Co1 N3 Sr1 (C2/m)
functional: ML-DFT-HSE06
normal-incidence reflectivity from ε<sub>∞</sub>: 0.162